## NaNd2CuS4 (sodium neodymium copper sulfide) (Cmcm)
ML-r2SCAN meta-GGA results
remark: 4f levels left out
predicted least direct gap slope with log volume: 1.52 eV

## a-Co–Ni–Fe–P (52 at.% Co, 16 at.% Ni, 10 at.% Fe and 22 at.% P)
ML-r2SCAN meta-GGA results
remark: a learned potential made the glass
mean coordination: 11.9

## MgV7Hg7F44 (magnesium vanadium mercury fluoride) (P42/mcm)
ML-r2SCAN meta-GGA results
electron mass (along c): 4.5 m_e

## SmBi2O4I (P4/mmm)
ML-HSE06 hybrid DFT results
birefringence: 0.184

## CsPrTe2 (cesium praseodymium telluride) (R-3m)
ML-r2SCAN and r2SCAN+rVV10 results
ionic permittivity: 6.5

## HgAs2 (mercury arsenide) (P-3m1), at 300 K
ML-r2SCAN+rVV10 results
lattice thermal conductivity in 100 nm grains: 1.39 W/(m K)

## Ca-Cu-Au compound Ca2CuAu6 (P-62m)
ML-r2SCAN meta-GGA results
states at Fermi level with spin-orbit coupling: 0.299 per eV per atom

## Ga2InPuBr8 (P2/m)
ML-r2SCAN+rVV10 shifted to the HSE06 gap results
onset of direct absorption at 1 per μm: 2.08 eV

## CaLu2LaSe4 (calcium lutetium lanthanum selenide) (P2/m)
ML-r2SCAN meta-GGA results
cohesive energy: 5.20 eV/atom

## C23H28F2O5 (C2)
ML-r2SCAN+rVV10 results
elastic constant (C33): 20 GPa

## PdTa2O7 (palladium tantalum oxide) (R-3m), at 300 K
ML-r2SCAN meta-GGA results
frequency below which heat is carried (50%): 59.3 cm-1

## La12ZrGe2Se8O16 (Pnma), at 300 K
ML-r2SCAN meta-GGA results
lattice thermal conductivity: 1.73 W/(m K)